Machine-learning estimates, not calculations

formula  theory  ideal work of separation (W_sep) [J/m2]
As2S3 (010) (P2_1/c)/BaMg2Sb2 (0001) (P-3m1) junction  ML-r²SCAN+rVV10  0.55
RbHoSe2 (10-14) (R-3m)/Rb2O (111) (Fm-3m) junction  ML-r²SCAN+rVV10  0.44
PrCd (110) (Pm-3m)/Ga (001) (Cmce) junction  ML-r²SCAN+rVV10  2.02
WP2 (111) (Cmc2_1)/YGe3 (021) (Cmcm) junction  ML-r²SCAN+rVV10  2
CuI (110) (F-43m)/PbTe (100) (Fm-3m) junction  ML-r²SCAN+rVV10  0.23
LaH2 (111) (Fm-3m)/LiTl (110) (Pm-3m) junction  ML-r²SCAN+rVV10  1.1
LaOBr (001) (P4/nmm)/HfZrO4 (001) (P-1) [baddeleyite (001)] junction  ML-r²SCAN+rVV10  0.27
Cmce Ga(001) on Fd-3m LuIr2(111)  ML-r²SCAN+rVV10  3.5